Pd4 Rb1 Sb12 (space group Im-3) by ML-r²SCAN → electronic DOS g(EF) 0.52 per eV per atom
Co6 Fe14 Ir2 Zr1 (space group C2/m) by ML-r²SCAN → electronic DOS g(EF) 0.60 per eV per atom
Cr1 Li3 Pu2 Se6 (space group C2/m) by ML-r²SCAN → electronic DOS g(EF) 0.29 per eV per atom
K1 Pd5 S8 (space group F-43m) by ML-r²SCAN → electronic DOS g(EF) 0.44 per eV per atom